Crystal & Symmetry & Case & Theory & Remark & Result \\
\hline
BaBi4O6Cl2 & I4/mmm & O migration by the vacancy mechanism, path: the easiest & ML-r²SCAN+rVV10 on a learned potential's paths & - & Em 0.6 eV \\
tetragonal VNbSi3S3O17 & I4/mmm, tetragonal & - & ML-DFT-r2SCAN & - & shear elastic modulus 45 GPa \\
hexagonal ordered InTe0.5Se0.5 & P-6m2, hexagonal & - & ML-r²SCAN+rVV10 & without LO-TO splitting & maximum zone-center phonon frequency (no LO-TO splitting) 211 cm-1 \\
K3SiBi2I3O14 & Fmm2 & - & ML-DFT-r2SCAN & - & high-frequency relative permittivity 3.9 \\
Ti3Tc2Al & P-3m1 & - & ML-DFT-r2SCAN & - & shear elastic modulus 82 GPa \\
orthorhombic In2AlLi2Ge2Sb & Imm2, orthorhombic & - & ML-DFT-r2SCAN & - & heat of formation -0.3 eV per atom \\
orthorhombic Mg3Te2Se & Aem2, orthorhombic & - & ML-DFT-r2SCAN & - & heat of formation -1.2 eV per atom \\
orthorhombic GaV3Rb5KO14 & Pbcm, orthorhombic & - & ML-DFT-r2SCAN & - & compression modulus 33 GPa \\